crystalline MoC on amorphous Al2O3 with 7 O/nm² between them; ML-r2SCAN meta-GGA (remark: a learned potential made the glass); unrelaxed work of separation: 1.8 J/m2
Mo₃Ga/amorphous HfO₂, with 4.5 interfacial O atoms per nm²; ML-r2SCAN meta-GGA (remark: a learned potential made the glass); unrelaxed work of separation: 2.8 J/m2
crystalline Pt3Nb on amorphous ZrO2; ML-r2SCAN meta-GGA (remark: a learned potential made the glass); unrelaxed work of separation: 3.1 J/m2
Os₃Ir/amorphous Al₂O₃; ML-r2SCAN meta-GGA (remark: a learned potential made the glass); unrelaxed work of separation: 1.7 J/m2
Ti₃V/amorphous SiO₂; ML-r2SCAN meta-GGA (remark: a learned potential made the glass); unrelaxed work of separation: 3.4 J/m2
Rh₃V/amorphous ZrO₂; ML-r2SCAN meta-GGA (remark: a learned potential made the glass); unrelaxed work of separation: 2.2 J/m2
crystalline TaC on amorphous Al2O3 with 2 O/nm² between them; ML-r2SCAN meta-GGA (remark: a learned potential made the glass); unrelaxed work of separation: 3.2 J/m2
MoRh/amorphous SiO₂; ML-r2SCAN meta-GGA (remark: a learned potential made the glass); unrelaxed work of separation: 1.1 J/m2
Ti3Pt on amorphous Al2O3; ML-r2SCAN meta-GGA (remark: a learned potential made the glass); unrelaxed work of separation: 3.4 J/m2
Zn₃Y/amorphous Al₂O₃; ML-r2SCAN meta-GGA (remark: a learned potential made the glass); unrelaxed work of separation: 2.0 J/m2
crystalline TiN/amorphous HfSiO₄, with 2 interfacial O atoms per nm²; ML-r2SCAN meta-GGA (remark: a learned potential made the glass); unrelaxed work of separation: 2.1 J/m2
NiV/amorphous HfO₂; ML-r2SCAN meta-GGA (remark: a learned potential made the glass); unrelaxed work of separation: 2.8 J/m2
crystalline Pd on amorphous Al2O3; ML-r2SCAN meta-GGA (remark: a learned potential made the glass); unrelaxed work of separation: 1.0 J/m2
crystalline Ti₃TaN₄/amorphous HfSiO₄, with 2 interfacial O atoms per nm²; ML-r2SCAN meta-GGA (remark: a learned potential made the glass); unrelaxed work of separation: 2.0 J/m2
AlY/amorphous HfO₂, with 4.5 interfacial O atoms per nm²; ML-r2SCAN meta-GGA (remark: a learned potential made the glass); unrelaxed work of separation: 3.4 J/m2
Sr₃Pt/amorphous SiO₂; ML-r2SCAN meta-GGA (remark: a learned potential made the glass); unrelaxed work of separation: 2.4 J/m2
crystalline Rh₃AlN₄/amorphous HfO₂, with 7 interfacial O atoms per nm²; ML-r2SCAN meta-GGA (remark: a learned potential made the glass); unrelaxed work of separation: 3.4 J/m2
crystalline Mo3HfC4 on amorphous HfO2; ML-r2SCAN meta-GGA (remark: a learned potential made the glass); unrelaxed work of separation: 1.7 J/m2
crystalline PtRu/amorphous ZrO₂, with 4.5 interfacial O atoms per nm²; ML-r2SCAN meta-GGA (remark: a learned potential made the glass); unrelaxed work of separation: 2.0 J/m2
Cu₃Sc/amorphous HfO₂; ML-r2SCAN meta-GGA (remark: a learned potential made the glass); unrelaxed work of separation: 3.0 J/m2
Rh3Mo on amorphous HfO2; ML-r2SCAN meta-GGA (remark: a learned potential made the glass); unrelaxed work of separation: 1.9 J/m2
Ir3Ru on amorphous ZrO2 with 2 O/nm² between them; ML-r2SCAN meta-GGA (remark: a learned potential made the glass); unrelaxed work of separation: 2.1 J/m2
PbPt on amorphous ZrO2 with 4.5 O/nm² between them; ML-r2SCAN meta-GGA (remark: a learned potential made the glass); unrelaxed work of separation: 2.2 J/m2
LaIn/amorphous Al₂O₃; ML-r2SCAN meta-GGA (remark: a learned potential made the glass); unrelaxed work of separation: 2.4 J/m2